Estimated by a model fitted to DFT

estimated r²SCAN+rVV10 run on hexagonal Hf3Al3C5(0001)/cubic LiH(100) (remark: this method failed a lab check: work of separation) finished: work of separation = 1.01 J/m²
estimated r²SCAN+rVV10 run on P63/mmc Re(10-10) on Pnma Pt2Ge3(100) finished: work of separation = 3.48 J/m²
estimated r²SCAN+rVV10 run on tetragonal FePt(100)/cubic Ge(110) (remark: this method failed a lab check: work of separation) finished: work of separation = 2.82 J/m²
estimated r²SCAN+rVV10 run on Fm-3m VH2(110) on P-6m2 MoP(10-10) finished: work of separation = 2.7 J/m²
estimated r²SCAN+rVV10 run on tetragonal TaO2(100)/cubic Mo3Ga(110) finished: work of separation = 2.4 J/m²
estimated r²SCAN+rVV10 run on Al(001) on top of MoB(112) (α-MoB type) (remark: this method has passed no lab check, and failed one on pairs that react) finished: work of separation = 3.15 J/m²
estimated r²SCAN+rVV10 run on tetragonal FeNi(001)/hexagonal Ta2AlC(0001) finished: work of separation = 4.89 J/m²
estimated r²SCAN+rVV10 run on RuAl(110) on PdSi(111) (MnP structure) (remark: this method has passed no lab check, and failed one on pairs that react) finished: work of separation = 3.59 J/m²
estimated r²SCAN+rVV10 run on Cmcm HfSi2(010) on P4132 Nb3Al2C(100) finished: work of separation = 3.93 J/m²
estimated r²SCAN+rVV10 run on orthorhombic Ta5B6(010)/cubic CoSi2(111) finished: work of separation = 4.02 J/m²
estimated r²SCAN+rVV10 run on cubic Au(110)/cubic InAs(100) (remark: this method failed a lab check: work of separation) finished: work of separation = 1.52 J/m²
estimated r²SCAN+rVV10 run on hexagonal YCu5(0001)/cubic Nb3Au(111) finished: work of separation = 3.59 J/m²